Estimated by a model fitted to DFT

With estimated r2SCAN+rVV10, we obtain for P42/mnm CoF2(100) on F-43m BP(100) an ideal work of separation (W_sep) of 1.8 J/m².